Properties predicted by machine learning (not first-principles results).

Calculations on Ca0.5Pb0.5Zr0.75Hf0.25O3/YIn0.75Lu0.25O3 on BaTiO3(001) with an ML model of a dielectric-dependent hybrid+SOC (remark: this method failed a lab check) yield a conduction band lineup (YIn0.75Lu0.25O3 measured from Ca0.5Pb0.5Zr0.75Hf0.25O3) of 0.07 eV.

With an ML model of a dielectric-dependent hybrid+SOC, we obtain for Sr0.5Ca0.5Zr0.75Sn0.25O3/Ba0.5Sr0.5HfO3 on BaSnO3(001) (remark: this method failed a lab check) a conduction band lineup (Ba0.5Sr0.5HfO3 measured from Sr0.5Ca0.5Zr0.75Sn0.25O3) of -0.08 eV.

With an ML model of a dielectric-dependent hybrid+SOC, we obtain for an AgNbO3/Ba0.5Ca0.5Zr0.25Hf0.75O3 heterostructure (substrate: NdGaO3(001)) (remark: this method failed a lab check) a conduction band lineup (Ba0.5Ca0.5Zr0.25Hf0.75O3 measured from AgNbO3) of 2.51 eV.

Calculations on a KTaO3/SrZr0.75Hf0.25O3 heterostructure (substrate: Ca0.5Pb0.5Zr0.5Sn0.5O3(001)) with an ML model of a dielectric-dependent hybrid+SOC (remark: this method failed a lab check) yield a conduction band lineup (SrZr0.75Hf0.25O3 measured from KTaO3) of 1.94 eV.